formula & symmetry & method & estimated band gap [eV] \\
\hline
tetragonal La$_{3}$AlGaGe$_{2}$Pd$_{5}$Rh$_{2}$ & P4/nmm & ML-r2SCAN meta-GGA & 0.00 \\